K2Rb3Y15Sc10S40 in C2/m, at 300 K by ML-DFT-r2SCAN → median lifetime (heat carriers) 8.5 ps
Ni2PdS4 in Fd-3m by ML-DFT-r2SCAN → magnon bandwidth 216 meV